the (0001) hexagonal YbSc2Mn2Mo10 surface [P63/mmc] was studied in ML-RPBE, where its OH adsorption energy (RPBE) equals -1.62 eV.